Estimated by a model fitted to DFT

alpha-Al2O3 (space group R-3c), In_Al-Sc_Al pair
functional: estimated HSE06
reaction energy gain for In_Al(0) + Sc_Al(+1) → In_Al–Sc_Al(+1): 0.16 eV